# Approximate values from a learned model for real and hypothetical materials (not calculations)

At the ML-HSE06 with spin–orbit coupling level, Si0.59375Ge0.40625/Si0.40625Ge0.5Sn0.09375 on Si0.25Ge0.75(001) shows a predicted band gap of Si0.59375Ge0.40625 of 0.78 eV. According to ML-HSE06 with spin–orbit coupling, the In0.9375Ga0.0625As0.9375Sb0.0625/SiGe (Ge content 90.625%) heterojunction grown on InP(001) has a predicted band gap of In0.9375Ga0.0625As0.9375Sb0.0625 of 0.241 eV. According to ML-HSE06 with spin–orbit coupling, GaAs0.125Sb0.875/GaAs0.8125P0.1875 on Ge(110) has a predicted band gap of GaAs0.125Sb0.875 of 0.371 eV. According to ML-HSE06 with spin–orbit coupling, the Al0.125Ga0.875As0.8125Sb0.1875/GaAsP (P content 62.5%) heterojunction grown on GaP(110) has a predicted band gap of Al0.125Ga0.875As0.8125Sb0.1875 of 0.76 eV. According to ML-HSE06 with spin–orbit coupling, the In0.0625Al0.875Ga0.0625Sb/InGaAs (In content 75%) heterojunction grown on GaSb(001) has a predicted band gap of In0.0625Al0.875Ga0.0625Sb of 1.38 eV. At the ML-HSE06 with spin–orbit coupling level, the GeSn (Sn content 12.5%)/SiGe (Ge content 50%) heterojunction grown on Si0.53125Ge0.46875(001) shows a predicted band gap of Ge0.875Sn0.125 of 0.284 eV. At the ML-HSE06 with spin–orbit coupling level, the ZnMgS (Zn content 25%)/ZnMgS (Zn content 6.25%) heterojunction grown on InP(001) shows a predicted band gap of Zn0.25Mg0.75S of 3.52 eV. According to ML-HSE06 with spin–orbit coupling, the InAsSb (Sb content 6.25%)/In0.125Al0.875As0.125Sb0.875 heterojunction grown on InAs0.875P0.125(001) has a predicted band gap of InAs0.9375Sb0.0625 of 0.213 eV.